monoclinic ScNbO4(110)/monoclinic Pb2O3(100) interface | ML-r2SCAN+rVV10 (remark: this method failed a lab check) | work of separation 0.9 J/m²